Estimated by a model fitted to DFT

Compound & Theory & Remark & Ideal work of separation (W$_{sep}$) [J/m^2] \\
\hline
BaAgP(0001)/BaSi$_2$O$_5$(100) stack & ML-estimated r2SCAN+rVV10 & - & 1.35 \\
MnPd(110)/Ga$_2$AsP(100) [zincblende (110)] stack & ML-estimated r2SCAN+rVV10 & this method failed a lab check: work of separation & 1.98 \\
R-3m PtTe(0001) on Pm-3n Mo3Ga(111) & ML-estimated r2SCAN+rVV10 & - & 2.49 \\
P43212 Cu2S(101) on R-3m LaCuO2(01-12) & ML-estimated r2SCAN+rVV10 & - & 0.69 \\
Pm-3m Ti3AlN(100) on P6/mmm ZrB2(10-11) & ML-estimated r2SCAN+rVV10 & - & 3.4 \\
AuSn(10$\bar{1}$0)/ScPt$_3$(100) stack & ML-estimated r2SCAN+rVV10 & - & 2.63 \\
Ga(001)/Bi$_2$Te$_3$(0001) stack & ML-estimated r2SCAN+rVV10 & this method failed a lab check: work of separation & 0.5 \\
Fm-3m ScAs(100) on P-3m1 Er2O2Se(01-11) & ML-estimated r2SCAN+rVV10 & this method failed a lab check: work of separation & 1.04 \\
Pt$_2$Te$_3$(0001)/ScTe(10$\bar{1}$3) stack & ML-estimated r2SCAN+rVV10 & - & 1.22 \\
Bi$_2$TeO$_6$(010)/Sb$_2$S$_3$(100) stack & ML-estimated r2SCAN+rVV10 & - & 0.45 \\
ScRh$_3$(110)/SrNbO$_3$(010) stack & ML-estimated r2SCAN+rVV10 & - & 3.1 \\
BaNb$_4$O$_6$(100)/monoclinic Ga$_2$O$_3$(100) stack & ML-estimated r2SCAN+rVV10 & this method failed a lab check: work of separation & 2.48 \\
As$_2$Se$_3$(010)/cubic CuI(110) stack & ML-estimated r2SCAN+rVV10 & - & 0.33 \\
cubic PbTiO$_3$(110)/rhombohedral LaAlO$_3$(10$\bar{1}$4) stack & ML-estimated r2SCAN+rVV10 & - & 3.21 \\
monoclinic HfO$_2$(10$\bar{1}$)/LiCl(100) stack & ML-estimated r2SCAN+rVV10 & - & 0.62 \\
Pt$_3$Ge(211)/IrGe(001) stack & ML-estimated r2SCAN+rVV10 & - & 2.94 \\